Machine-learning estimates, not calculations

Crystal  Theory  Remark  Result
film of Ir(111) on Sr-terminated cubic perovskite-type SrVO3(001)  ML-estimated r²SCAN+rVV10  this method has passed no lab check, and failed one on pairs that react  reversible work per unit area to separate the interface into two free surfaces 1.5 J/m^2
film of Ir(111) on B-terminated aluminium diboride-type MgB2(0001)  ML-estimated r²SCAN+rVV10  this method has passed no lab check, and failed one on pairs that react  reversible work per unit area to separate the interface into two free surfaces 4.92 J/m^2
Pt(100) on top of KH(100)  ML-estimated r²SCAN+rVV10  this method failed a lab check: work of separation  work per unit area to separate the interface into two free surfaces 1.82 J/m^2
film of Ba(110) on CrB-type NbB(010)  ML-estimated r²SCAN+rVV10  this method has passed no lab check, and failed one on pairs that react  reversible work per unit area to separate the interface into two free surfaces 1.56 J/m^2
Nb3Al2C(100) on top of Mn2Au(001)  ML-estimated r²SCAN+rVV10  -  work per unit area to separate the interface into two free surfaces 3.7 J/m^2
Pd4S(110) on top of Cu6Sn5(001)  ML-estimated r²SCAN+rVV10  -  work per unit area to separate the interface into two free surfaces 3.35 J/m^2
BaWO4(101) on top of KrF2(101)  ML-estimated r²SCAN+rVV10  -  work per unit area to separate the interface into two free surfaces 0.25 J/m^2
Nb3B4(001) on top of MnAs(10-10)  ML-estimated r²SCAN+rVV10  -  work per unit area to separate the interface into two free surfaces 2.78 J/m^2
Sn(101) on top of NbRu(110)  ML-estimated r²SCAN+rVV10  -  work per unit area to separate the interface into two free surfaces 3.05 J/m^2
film of Ru(0001) on Co2Si-type Ni2Si(100)  ML-estimated r²SCAN+rVV10  this method has passed no lab check, and failed one on pairs that react  reversible work per unit area to separate the interface into two free surfaces 4.38 J/m^2
BaNbO3(100) on top of LaOCl(001)  ML-estimated r²SCAN+rVV10  this method failed a lab check: work of separation  work per unit area to separate the interface into two free surfaces 0.96 J/m^2
Fm-3m CdF2(110) on Pnma LaGaO3(100)  ML-estimated r²SCAN+rVV10  -  work per unit area to separate the interface into two free surfaces 1.66 J/m^2